ML-r²SCAN+rVV10 with HSE06 band edges predicts that the ZrMo₂ (100)/ScAlO₃ (100) contact (remark: this method failed a lab check) has an electron barrier height of 2.0 eV.
ML-r²SCAN+rVV10 with HSE06 band edges predicts that the Nb₅Se₄ (100)/LiF (100) contact (remark: this method failed a lab check) has an electron barrier height of 5.6 eV.
ML-r²SCAN+rVV10 with HSE06 band edges predicts that the CaAg (010)/BaSrTi₂O₆ (100) [perovskite (110)] contact (remark: this method failed a lab check) has an electron barrier height of 0.1 eV.
ML-r²SCAN+rVV10 with HSE06 band edges predicts that the La₂BiO₂ (101)/SnNb₂O₆ (100) contact (remark: this method failed a lab check) has an electron barrier height of 0.5 eV.